Within ML-DFT (r2SCAN), a-ZrO₂ with a crystalline CdW metal gate (remark: a learned potential made the glass; this method failed a lab check) is found to have an EWF of 3.75 eV.

Within ML-DFT (r2SCAN), a-HfO₂ with a crystalline BaWN₂ metal gate, with 4.5 interfacial O atoms per nm² (remark: a learned potential made the glass; this method failed a lab check) is found to have an EWF of 3.84 eV.

Within ML-DFT (r2SCAN), a-ZrO₂ with a Sb₃Rh metal gate (remark: a learned potential made the glass; this method failed a lab check) is found to have an EWF of 4.70 eV.

Within ML-DFT (r2SCAN), a-SiO₂ with a largely disordered HfY metal gate (remark: a learned potential made the glass; this method failed a lab check) is found to have an EWF of 3.19 eV.

Within ML-DFT (r2SCAN), a-HfO₂ with a crystalline Mo₃Ni metal gate (remark: a learned potential made the glass; this method failed a lab check) is found to have an EWF of 4.06 eV.

Within ML-DFT (r2SCAN), a-HfSiO₄ with a PbRe metal gate, with 7 interfacial O atoms per nm² (remark: a learned potential made the glass; this method failed a lab check) is found to have an EWF of 4.78 eV.

Within ML-DFT (r2SCAN), a-ZrO₂ with a V₃Tl metal gate (remark: a learned potential made the glass; this method failed a lab check) is found to have an EWF of 4.01 eV.

a-Al₂O₃ with a silicon metal gate was studied in ML-DFT (r2SCAN) (remark: a learned potential made the glass; this method failed a lab check), where its EWF equals 3.90 eV.